| Formula | Space group | Case | Theory | Remark | Result |
|---|---|---|---|---|---|
| PbSbF7 (001) surface | P-1 | - | ML-r2SCAN+rVV10 | - | surface energy per unit area 0.30 J m⁻² |
| IrLa4AsTe2 | P2/m | - | ML-r2SCAN+rVV10 | - | E_f -1.56 eV/atom |
| In3Sc2Na5Rb5F25 | P21/c | S replacing F, in the growth that favours it most | ML-r2SCAN with HSE06 band edges | further charges may be stable | formation energy (EF = Eg/2) 2.11 eV |
| Sr3BaF8 | Pm-3m | Li replacing Sr, in the growth that favours it most | ML-r2SCAN with HSE06 band edges | further charges may be stable | formation energy (EF = Eg/2) -0.27 eV |